Surrogate-model predictions

According to estimated r2SCAN+rVV10, the tin (101)/scandium niobate (110) interface (remark: this method failed a lab check: work of separation) has a work of separation of 0.44 J/m2. At the estimated r2SCAN+rVV10 level, the copper (100)/TiIr3 (100) interface shows a work of separation of 4.02 J/m2.